Compound  Space group  Case  Method  Remark  Result
B2CaPdO6  P21/c  -  ML-r²SCAN  -  effective mass of holes 3.7 m_e
amorphous As24Si15Ga11Te27Se23  -  -  ML-HSE  a learned potential made the glass  predicted bandgap without tail states 1.83 eV
AgYBaO3  Aea2  at T = 300 K  ML-r2SCAN+rVV10  -  lattice thermal conductivity κ_pure of isotopically pure material 3.15 W/m-K
FeGePt2O6  Cmmm  at T = 300 K  ML-r2SCAN+U  -  lattice thermal conductivity κ_pure of isotopically pure material 25.8 W/m-K
H20C19N4O7  P-1  -  ML-r²SCAN  -  bulk modulus B0 13.8 GPa
amorphous Nb0.53Si0.32Al0.15O2.19  -  -  ML-r2SCAN with HSE06's shift  a learned potential made the glass; this method failed a lab check  predicted optical gap E_opt from Tauc extrapolation 4.44 eV
amorphous silicon-carbon-nitrogen (43 at.% Si, 15 at.% C and 42 at.% N, ρ = 2.176 g/cm³)  -  -  ML-r2SCAN+rVV10  a learned potential made the glass  formation energy E_f -0.54 eV/atom
amorphous As21Se27Te30Ga22  -  -  ML-r2SCAN+rVV10  a learned potential made the glass  tensile modulus 24.2 GPa
Mg3SbP  P-1  -  ML-r2SCAN+rVV10  -  formation enthalpy -0.61 eV/atom
amorphous silicon aluminum oxynitride (Si0.51Al0.49O1.068N0.458)  -  -  ML-r2SCAN with HSE06's shift  a learned potential made the glass; this method failed a lab check  predicted optical gap E_opt from Tauc extrapolation 5.41 eV
WSc2Si6  P6/mmm  (11-20) face  ML-r²SCAN  -  surface energy per unit area 1.26 J m⁻²
amorphous Hf48Zr20Pb16Si16 oxide  -  -  ML-r2SCAN with HSE06's shift  a learned potential made the glass; this method failed a lab check  predicted optical gap E_opt from Tauc extrapolation 4.45 eV
LAMOX (La2Mo2O9)  P-1  La/Mo site exchange, charge: 0  ML-r²SCAN  -  energy cost of swapping two nearby atoms 4.33 eV
amorphous Ga0.52Zn0.32Al0.08B0.08O1.34  -  -  ML-r2SCAN with HSE06's shift  a learned potential made the glass; this method failed a lab check  predicted optical gap E_opt from Tauc extrapolation 3.26 eV
stack with a mixed oxide of terbium (75%) and cerium (25%) between amorphous SiO2 and amorphous HfO2  -  -  ML-r²SCAN  a learned potential made the glass; this method failed a lab check; the HfO2 is largely crystalline  ΔVth -0.453 V
TlPO4  Cmcm  -  ML-r2SCAN+rVV10  -  bulk modulus B0 81 GPa
NiCoZr  Imma  (121) face  ML-r²SCAN  -  r2SCAN-calculated carbon adsorption energy ΔE_C 1.12 eV
praseodymium(0001) grown on zirconium triselenide (001)  -  -  ML-r2SCAN+rVV10  this method failed a lab check  interfacial work of separation 2.66 J m⁻²
SnCd2PbAg4S8  P-4  -  ML-r2SCAN+rVV10  -  bulk modulus B0 58 GPa
barium tungstate (101) (scheelite type) with an antimony(0001) overlayer  -  -  ML-r2SCAN+rVV10  this method failed a lab check  interfacial work of separation 0.24 J m⁻²
SbTeAsSeS  P21/c  (001) face, from the bulk band edges  ML-r2SCAN+rVV10  -  ionization energy 5.13 eV
Mo2B on Si(001), with segregated Er  -  -  ML-r²SCAN  -  specific interfacial energy 0.89 J m⁻²
Co11Fe2La  P4/mbm  -  ML-r²SCAN  -  bulk modulus B0 152 GPa
CdAgO2  P63/mmc  -  ML-GGA-PBEsol  -  ρ(300 K) 39.6 μΩ-cm